Surrogate-model predictions

Within ML-HSE06, diffusion of the W_{Si}-V_{Si} complex in silicon carbide (space group #216) (3C, doubly positive) is found to have a migration barrier of 6.12 eV.
Within ML-HSE06, the Si-Cu pair (Si_{Al}–Cuᵢ) in alpha-aluminum oxide is found to have an Eb (Si_{Al}⁻ + Cuᵢ⁺ ⇌ (Si_{Al}-Cuᵢ)⁰, positive means attraction) of 2.14 eV.
The Sn-Ta pair (SnGa–TaGa) in hexagonal gallium(III) nitride was studied in ML-estimated HSE06, where its Eb (Sn_{Ga}⁺ + Ta_{Ga}²⁺ ⇌ (Sn_{Ga}-Ta_{Ga})³⁺, positive means attraction) equals -0.87 eV.
Within ML-estimated HSE06, C on O's site next to Zr on Hf's site in HfSiO4 (space group I41/amd) is found to have an Eb (Fermi level in the middle of the gap, positive means attraction) of 0.24 eV.
Within ML-HSE06, the Ba-Y pair (BaAl–YLa) in rhombohedral perovskite LAO (remark: shallow levels aren't counted) is found to have a trap level Et − Ev (+/0) of 1.07 eV.
Within surrogate r²SCAN, interstitial vanadium diffusion in scandia (space group #206) (bixbyite, triply positive) is found to have a migration barrier of 1.94 eV.
Diffusion of the Pt_{C}-V_{C} complex in titanium monocarbide (space group #225) (rock-salt) was studied in estimated r²SCAN, where its migration barrier equals 4.78 eV.
The I-Cu pair (I_{O}–Cuᵢ) in α-quartz silicon dioxide was studied in ML-estimated HSE06 (remark: shallow levels aren't counted), where its trap depth Ec − Et (3+/2+) equals 6.96 eV.
Within ML-estimated HSE06, the C-Hf pair (CAs–HfAl) in zinc-blende aluminum arsenide (space group #216) is found to have an Eb (C_{As}⁻ + Hf_{Al}⁺ ⇌ (C_{As}-Hf_{Al})⁰, positive means attraction) of 0.61 eV.
Within ML-estimated HSE06, a Ti-vacancy complex (TiGe–VGe) in alpha-germanium (remark: shallow levels aren't counted) is found to have a trap level Et − Ev (-/2-) of 0.3 eV.
Within ML-estimated HSE06, interstitial Be next to interstitial Na in monoclinic HfO2 (space group P21/c) is found to have an Eb (Fermi level at the conduction band minimum, positive means attraction) of 0.49 eV.
Within surrogate HSE06, Cuᵢ diffusion in gallium(III) arsenide (space group #216) (zinc-blende, net charge 0) is found to have a migration barrier of 0.3 eV.
The Re-Sb pair (ReAl–SbAl) in 2H-aluminum nitride was studied in ML-predicted HSE06, where its Eb (Re_{Al}⁻ + Sb_{Al}⁻ ⇌ (Re_{Al}-Sb_{Al})²⁻, positive means attraction) equals 0.85 eV.
Within ML-estimated HSE06, diffusion of the W_{Y}-V_{Y} complex in yttria (space group #206) (bixbyite, doubly negative) is found to have a migration barrier of 3.2 eV.
Within surrogate HSE06, the Ba-In pair (BaGa–InGa) in zinc-blende gallium(III) phosphide (space group #216) (remark: shallow levels aren't counted) is found to have a trap level Et − Ev (+/0) of 0.29 eV.
Within ML-HSE06, the Cd-N pair (CdGa–NO) in beta-gallium(III) oxide is found to have an Eb (Cd_{Ga}⁺ + N_{O}⁴⁺ ⇌ (Cd_{Ga}-N_{O})⁵⁺, positive means attraction) of 0.95 eV.